Predictions of a model fitted to DFT for materials that may not exist (not first-principles results).

Ti₅ZnBi₃ (space group #193); ML-r2SCAN+rVV10; modulus of rigidity: 66 GPa